Approximate values from a learned model for real and hypothetical materials.

[ML-r2SCAN+rVV10] CuZn(110)/C54-type TiSi2(111) interface (remark: this method failed a lab check): ideal work of separation (W_sep) = 2.24 J/m2
[ML-r2SCAN+rVV10] amorphous Sn64Ti36 oxide (remark: a learned potential made the glass): density ρ = 5.71 g/cm3
[ML-r2SCAN+rVV10 with HSE06 band edges] TiC(100)/rhombohedral GeTe(11-20) contact (remark: this method failed a lab check): Ec − EF at the interface = 0.77 eV
[ML-r2SCAN] Ti3Sc on a-Al2O3 (remark: a learned potential made the glass): unrelaxed work of separation = 4.33 J/m2
[ML-r2SCAN, quasi-harmonic to first order] Ti3Ta5C4 (P21, monoclinic): mean linear thermal expansion coefficient at 300 K from r2SCAN = 5.0 ppm/°C
[ML-r2SCAN] Sr2InRhO5 (Cmc21, orthorhombic): hole effective mass mp* = 4.8 m_e
[ML-r2SCAN] In2Al (R-3m, rhombohedral): bulk resistivity at room temperature = 8.7 micro-ohm cm
[ML-r2SCAN+rVV10 with HSE06 band edges] Sb(0001)/CaMoO4(112) interface: Ec − EF at the interface = 0.79 eV
[ML-HSE06 with spin–orbit coupling] GaAs/HgZnS (62.5% Hg) heterojunction on a (001) GaAs substrate (remark: this method failed a lab check): barrier height for holes going from the first layer to the second layer = 0.81 eV
[ML-r2SCAN] Si3P4 (Pnma, orthorhombic), (101) facet: VBM depth below vacuum = 5.40 eV
[ML-r2SCAN] Ta2NbW8 (C2/m, monoclinic), (001) facet: E_surf = 3.50 J/m2
[ML-r2SCAN] LaBiO3 (R3c, rhombohedral), (11-26) facet: E_surf = 0.71 J/m2